Rough figures, taken from calculations and perturbed at random.

The entry for diffusion of Zn-site Sn via Zn vacancies in zinc-blende ZnTe (#216, net charge 0) records the approximate r2SCAN highest transition state energy for dopant hopping as 1.2 eV.
The approximate r2SCAN functional places the interface segregation energy E_seg with respect to bulk Si for substitutional Bi on Ge or Si sites at the Si/Si0.75Ge0.25(001) heterointerface (areal density 1.66 × 10¹⁴ cm⁻²) (remark: the alloy is an ordered stand-in) at about -0.01 eV.
Entry for the O_C–S_C center in cubic diamond (carbon) (remark: O_C–S_C(-1) has rearranged away from the named sites; O_C–S_C(-2) has rearranged away from the named sites): approximate r2SCAN double acceptor level (-1/-2) above Ev = 4.25 eV.
In this work, the donor level (+1/0) below Ec for the Sc_Hf–Ta_Hf center in HZO (#7, alloy with ordered site occupancy) at the approximate HSE06 level is 5.13 eV.
Q: What is the approximate PBE0 transition level (+1/-1) above Ev for S on O's site next to interstitial H in monoclinic HfO2 (P21/c) (remark: a level of S_O–H_i may be missing)? A: about 4.57 eV.
If you need the binding energy of the complex (C_O′′ + Ga_Hf′ -> (C_O-Ga_Hf)′′′, energy released on pairing) for C on O's site next to Ga on Hf's site in HfZrO4 (Pc, an ordered alloy), approximate r2SCAN gives 0.49 eV.
Our approximate HSE06 estimate of the migration barrier in all three dimensions for Cl migration by the interstitial mechanism in AlN (P63mc, wurtzite, charge +1) is about 2.1 eV.
The free energy of grain boundary segregation that approximate r2SCAN assigns to osmium in tantalum at 700 K is 0.2 eV.
The approximate r2SCAN+rVV10 with HSE06 band edges value of the conduction band lineup (Ba2ZnSb2 measured from SrF2) for Ibam Ba2ZnSb2(110)/Fm-3m SrF2(111) is about -1.15 eV.
Note on diffusion of interstitial Sn in θ-alumina (#12, net charge +4) (remark: r2SCAN's barrier changed by +0.51 eV from the smaller supercell to the larger, so it may not be converged in the cell's size; In r2SCAN a form with the displaced host atom further from the guest, or the host further rearranged, lies up to 0.4 eV below the lowest compact form; The r2SCAN search in 100 sites also met a path whose top is at only about 1.6 eV): Em along [0 0 1] with approximate r2SCAN is 2.39 eV.
Property: valence band lineup (Al0.5625Ga0.4375As measured from AlAs); system: the junction between AlGaAs (Al fraction 0.5625) and AlAs, strained to In0.5Al0.5P (001); approximate HSE06+SOC value: 0.12 eV.
Within approximate HSE06, the binding energy of the complex (C_Al′′ + N_O′ -> (C_Al-N_O)′′′, energy released on pairing) for the C_Al–N_O center in sapphire (alumina) (remark: the host may rearrange around C_Al(-2)) comes to about 1.2 eV.
Turning to the junction between GaAs and AlAsSb (Sb fraction 0.0625), strained to GaAs (001), the approximate HSE06+SOC valence band lineup (GaAs measured from AlAs0.9375Sb0.0625) amounts to 0.5 eV.
